These calculated values have been blurred a little, so none is exact

crystal	system	theory	binding energy (positive if they attract) (Zr_Hf(0) + Li_i(+1) → Zr_Hf–Li_i(+1)) [eV]
monoclinic hafnia	Li–Zr complex (Liᵢ–Zr_Hf)	approximate HSE06	0.15